Machine-learning estimates, not calculations

estimated r²SCAN+rVV10 run on Fm-3m Ni(110) on I4/mmm Pr2O2Te(103) (remark: this method failed a lab check: work of separation) finished: separation work = 1.96 J/m2
estimated r²SCAN+rVV10 run on rhombohedral Y₂C(0001) grown on face-centered cubic Al(111) finished: separation work = 2.43 J/m2